crystal  space group  case  functional  remark  result
Nb2RuAl3  P6_3/mmc  -  ML-r²SCAN  -  plasma frequency 3.2 eV
Cu2MgGeTeSe3  Cm  O substituting for Te (O(Te)), in the growth limit that most favours this defect  ML-r2SCAN+rVV10 with HSE06 band edges  further charges may be stable  formation energy with Fermi level in mid gap 1.9 eV